Surrogate-model predictions

| Crystal | Space group | System | Functional | Result |
|---|---|---|---|---|
| m-zirconia | - | B–Si complex ($\mathrm{B_{Zr}}$–$\mathrm{Si_{Zr}}$) | ML-HSE06 | binding energy (positive if they attract) (between neutral defects) 0.91 eV |
| HfZrO$_{4}$ (HZO) | Pc, no. 7 | N–P complex ($\mathrm{N_{O}}$–$\mathrm{P_{Zr}}$), chemically ordered alloy | ML-HSE06 | binding energy (positive if they attract) (Fermi level at the host's own trapped hole's level) 1.02 eV |
| wurtzite GaN | P63mc | Ge on Ga's site next to Zn on Ga's site | ML-predicted HSE06 | binding energy (positive if they attract) (Ge_Ga(+1) + Zn_Ga(-1) → Ge_Ga–Zn_Ga(0)) 0.52 eV |
| zinc blende SiGe | - | Fe–Se complex ($\mathrm{Fe_{Si}}$–$\mathrm{Se_{Si}}$), chemically ordered alloy | ML-HSE06 | binding energy (positive if they attract) (between neutral defects) 0.24 eV |